Predictions of a model fitted to DFT (not first-principles results).

β-In0.25Ga1.75O3/β-Al0.25In0.25Ga1.5O3 on β-Ga2O3(−201) was studied in an ML model of a dielectric-dependent hybrid + spin-orbit coupling (remark: this method failed a lab check), where its hole barrier from the first layer into the second equals 0.01 eV.
Within ML-r2SCAN+rVV10, amorphous Al43Si38B19 oxynitride with 17% N (remark: a learned potential made the glass) is found to have a formation energy of -2.60 eV/atom.